According to ML-r2SCAN+rVV10, Ga2Y4Tb4Te7 (No. 6) has a B0 of 60 GPa.